Estimated by a model fitted to DFT

Formula  Symmetry  Case  Method  Migration barrier [eV]
4H-silicon carbide  P6₃mc, no. 186  molybdenum–vacancy pair moving on the carbon sublattice, q = +1  surrogate hybrid DFT (HSE06)  5.43
θ-alumina  C2/m, no. 12  interstitial germanium diffusion, q = +2  ML-estimated hybrid DFT (HSE06)  0.88
gallium phosphide  -  interstitial molybdenum diffusion, q = +3  ML-estimated DFT (r2SCAN)  1.61
rutile titanium dioxide  P4₂/mnm, no. 136  interstitial manganese diffusion, q = +4  ML-hybrid DFT (HSE06)  1.24
gallium arsenide  -  interstitial iron diffusion, q = +2  estimated DFT (r2SCAN)  0.57